Machine-learning estimates, not calculations

- 2H-tungsten disulphide (P6₃/mmc, hexagonal), substitutional Hf impurity at the W site neighboring a substitutional Te impurity at the S site: estimated DFT-HSE06 (remark: shallow levels aren't counted) transition level above valence band (0/-1) 0.27 eV
- gallium antimonide, substitutional Mg impurity at the Ga site neighboring interstitial Ga: ML-DFT-HSE06 (remark: shallow levels aren't counted) transition level above valence band (+2/0) 0.39 eV
- monoclinic zirconium dioxide (P2₁/c, monoclinic), substitutional Cl impurity at the O site neighboring a substitutional K impurity at the Zr site: surrogate DFT-HSE06 (remark: shallow levels aren't counted) transition level above valence band (+4/+2) 0.63 eV
- monoclinic HfO2 (P21/c), Ca on Hf's site next to Si on O's site: ML-predicted DFT-HSE06 (remark: shallow levels aren't counted) transition level above valence band (+4/+2) 2.41 eV